ML InSe on an Os(0001) electrode was studied in ML-r2SCAN+rVV10 with HSE06 band edges (remark: this method failed a lab check), where its barrier height ΦBn equals 0.74 eV.

Within ML-HSE06 + SOC, the interface of In0.75Ga0.25As0.75P0.25 with In0.125Al0.6875Ga0.1875Sb (substrate: InAs(001)) (remark: this method failed a lab check) is found to have a valence band discontinuity ΔEv (positive if higher in In0.75Ga0.25As0.75P0.25) of -0.37 eV.

the TlTi3As(100) surface (space group Pm-3m, No. 221) was studied in an ML model of the study of adsorption in HSE06 (starting from r2SCAN's structures), where its E_ads(H) from HSE06 equals -0.87 eV.

Within ML-r2SCAN with HSE06's shift, Y2O3/GeO2-doped ZrO2 glass (17 mol% Y2O3 and 3.5 mol% GeO2) (remark: a learned potential made the glass; this method failed a lab check) is found to have an estimated Tauc optical gap of 5.17 eV.

Al2CTe (space group I-42d) was studied in ML-r2SCAN+rVV10, where its isotropic average of the lattice thermal conductivity tensor at 300 K without isotopic disorder (phonon Boltzmann equation, r2SCAN meta-GGA) equals 23.2 W/mK.

Within ML-DFT-r2SCAN, Nb5FeO14 (space group P-1, No. 2) is found to have an ε(0) of 46.4.

Within ML-r2SCAN+rVV10, In2O3/HfO2-doped GeO2 glass (13.6 mol% In2O3 and 9.1 mol% HfO2) (remark: a learned potential made the glass) is found to have a formation energy relative to the pure elements of -1.89 eV/atom.

VNb2C3 (space group Immm) was studied in ML-DFT-r2SCAN, where its formation enthalpy equals -0.59 eV/atom.